# Estimates from a network trained on simulations for materials that may not exist (not calculations)

When CuPdSe2 (P63/mmc) is calculated with ML-DFT (r2SCAN), the average linear thermal expansion coefficient at 300 K is 10 10⁻⁶/K.

When cubic Pd6BiAl2Ca3 (Fm-3m) is calculated with ML-r²SCAN, quasi-harmonic to first order, the mean linear thermal expansion coefficient at 300 K from r2SCAN is 19 10⁻⁶/K.

We ran ML-r²SCAN, quasi-harmonic to first order on orthorhombic Ni2Mo (Immm) and found that its mean linear thermal expansion coefficient at 300 K from r2SCAN is 9 10⁻⁶/K.

When monoclinic NaSb4O9 (P2/c) is calculated with ML-r²SCAN, quasi-harmonic to first order, the mean linear thermal expansion coefficient at 300 K from r2SCAN is 8 10⁻⁶/K.

We ran ML-r²SCAN+rVV10, quasi-harmonic to first order on PBTe (R-3m) and found that its mean linear thermal expansion coefficient at 300 K from r2SCAN is 10 10⁻⁶/K.

We ran ML-DFT (r2SCAN) on monoclinic NiTeO4 (P2/c) and found that its average linear thermal expansion coefficient at 300 K is 7 10⁻⁶/K.

We ran ML-r²SCAN, quasi-harmonic to first order on tetragonal Ir3Fe13 (P4/mmm) and found that its mean linear thermal expansion coefficient at 300 K from r2SCAN is 9 10⁻⁶/K.

When Y2Sc2Ti2Zn (P-1) is calculated with ML-r²SCAN, quasi-harmonic to first order, the mean linear thermal expansion coefficient at 300 K from r2SCAN is 10 10⁻⁶/K.